Neural-network predictions.

Calculations on TiGe2F8 in C2/c, monoclinic with ML-r2SCAN+U and HSE06 yield a high-frequency dielectric constant of 2.6.